According to ML-r2SCAN+rVV10 with HSE06 band edges, GeSe(100) grown on cubic CdSe(110) has a valence band discontinuity ΔEv (positive if higher in GeSe) of 1.06 eV.

At the ML-r2SCAN+rVV10 with HSE06 band edges level, Cs₂PtCl₆(110) grown on Te(101̄0) shows a valence band discontinuity ΔEv (positive if higher in Cs₂PtCl₆) of -2.80 eV.

According to ML-r2SCAN+rVV10 with HSE06 band edges, ZnTe(110) grown on PbZrO₃(100) has a valence band discontinuity ΔEv (positive if higher in ZnTe) of 0.81 eV.

According to ML-r2SCAN+rVV10 with HSE06 band edges, trigonal Si₃N₄(101̄0) grown on YPtSb(110) has a valence band discontinuity ΔEv (positive if higher in Si₃N₄) of -2.49 eV.

At the ML-r2SCAN+rVV10 with HSE06 band edges level, P4/nmm SnO(001) on F-43m InAs(100) shows a valence band discontinuity ΔEv (positive if higher in SnO) of 0.10 eV.

According to ML-r2SCAN+rVV10 with HSE06 band edges, I4/mcm BaTe2(101) on P4/nmm WO3(001) has a valence band discontinuity ΔEv (positive if higher in BaTe₂) of 2.21 eV.

According to ML-r2SCAN+rVV10 with HSE06 band edges, TiCoSb(100) grown on BiOCl(001) has a valence band discontinuity ΔEv (positive if higher in TiCoSb) of 3.04 eV.

According to ML-r2SCAN+rVV10 with HSE06 band edges, Fm-3m NaBr(100) on Pm-3m KTaO3(100) has a valence band discontinuity ΔEv (positive if higher in NaBr) of 0.19 eV.

At the ML-r2SCAN+rVV10 with HSE06 band edges level, P213 RuSi(110) on Cmc21 BaMgF4(010) shows a valence band discontinuity ΔEv (positive if higher in RuSi) of 5.76 eV.

According to ML-r2SCAN+rVV10 with HSE06 band edges, GaAs(100) grown on In₆WO₁₂(112̄0) has a valence band discontinuity ΔEv (positive if higher in GaAs) of 3.11 eV.

At the ML-r2SCAN+rVV10 with HSE06 band edges level, CdAs₂(100) grown on trigonal SiO₂(101̄1), coincidence cell 2 shows a valence band discontinuity ΔEv (positive if higher in CdAs₂) of 3.99 eV.

At the ML-r2SCAN+rVV10 with HSE06 band edges level, CaF₂(111) grown on K₂O(110) shows a valence band discontinuity ΔEv (positive if higher in CaF₂) of -5.17 eV.

According to ML-r2SCAN+rVV10 with HSE06 band edges, LiC(011) grown on hexagonal CdSe(112̄0) has a valence band discontinuity ΔEv (positive if higher in LiC) of -1.63 eV.

According to ML-r2SCAN+rVV10 with HSE06 band edges, GaSb(110) grown on AlF₃(011̄2) has a valence band discontinuity ΔEv (positive if higher in GaSb) of 7.04 eV.

According to ML-r2SCAN+rVV10 with HSE06 band edges, Te₂SO₇(010) grown on BaF₂(110) has a valence band discontinuity ΔEv (positive if higher in Te₂SO₇) of -0.97 eV.

At the ML-r2SCAN+rVV10 with HSE06 band edges level, NaI(100) grown on TlInS₂(0001) shows a valence band discontinuity ΔEv (positive if higher in NaI) of -1.82 eV.

At the ML-r2SCAN+rVV10 with HSE06 band edges level, P-4m2 InGaSb2(100) [zincblende (110)] on Fd-3m Si(111), fit 2 shows a valence band discontinuity ΔEv (positive if higher in InGaSb₂) of 0.27 eV.

At the ML-r2SCAN+rVV10 with HSE06 band edges level, R-3m RbHoSe2(0001) on Fm-3m Na2Se(110) (remark: 4f levels left out) shows a valence band discontinuity ΔEv (positive if higher in RbHoSe₂) of 1.92 eV.

According to ML-r2SCAN+rVV10 with HSE06 band edges, I4/mmm Ba2ZrS4(001) on Fm-3m PbS(100), fit 2 has a valence band discontinuity ΔEv (positive if higher in Ba₂ZrS₄) of -1.10 eV.

According to ML-r2SCAN+rVV10 with HSE06 band edges, AlInN₂(010) [wurtzite (10-10)] grown on WSe₂(0001) has a valence band discontinuity ΔEv (positive if higher in AlInN₂) of -0.63 eV.

At the ML-r2SCAN+rVV10 with HSE06 band edges level, MgTe(101̄0) grown on Cu₃NbS₄(100) shows a valence band discontinuity ΔEv (positive if higher in MgTe) of 0.44 eV.

According to ML-r2SCAN+rVV10 with HSE06 band edges, P4/nmm CaHCl(001) on Fm-3m AgBr(100) has a valence band discontinuity ΔEv (positive if higher in CaHCl) of -1.44 eV.

At the ML-r2SCAN+rVV10 with HSE06 band edges level, CaZnF₄(112) grown on Ba₂NF(101̄4) shows a valence band discontinuity ΔEv (positive if higher in CaZnF₄) of -5.67 eV.

At the ML-r2SCAN+rVV10 with HSE06 band edges level, BaSnO₃(100) grown on cubic GeTe(100), coincidence cell 2 shows a valence band discontinuity ΔEv (positive if higher in BaSnO₃) of -3.01 eV.